Estimates for ideal, clean interfaces

Crystal	Theory	Remark	Work of separation per unit area [J m-2]
A15 Nb3Te(100)/orthorhombic Pd3B(001) interface	estimated r²SCAN+rVV10	-	3.55
hexagonal TaB2(10-12)/tetragonal NbP(101) interface	estimated r²SCAN+rVV10	-	3.2
cubic TiN(100)/monoclinic CuAl(001) interface	estimated r²SCAN+rVV10	-	1.62
hexagonal FeSn(0001)/hexagonal Mg(10-10) interface	estimated r²SCAN+rVV10	-	2.11
cubic spinel ZnAl2S4(110)/cubic AgBr(110) interface	estimated r²SCAN+rVV10	-	0.63
Fm-3m Ir(110) on Ia-3 AgSbF6(110)	estimated r²SCAN+rVV10	this method failed a lab check: work of separation	1.42
P63/mmc Al5C3N(0001) on F-43m ZnTe(111)A	estimated r²SCAN+rVV10	-	0.39
body-centered cubic V(100)/rhombohedral MgPdF6(11-20) interface	estimated r²SCAN+rVV10	this method failed a lab check: work of separation	5.3
TaN(10-10) [P-62m]/orthorhombic YGe3(021) interface	estimated r²SCAN+rVV10	-	2.65
Pbcn Mo2C(010) on Fm-3m Ir(111)	estimated r²SCAN+rVV10	-	5.35
α-Ti3SiC2(0001)/orthorhombic BaCO3(100) interface	estimated r²SCAN+rVV10	this method failed a lab check: work of separation	1.58
cubic AuZn(111)/hexagonal Pt2Si3(0001) interface	estimated r²SCAN+rVV10	-	2.33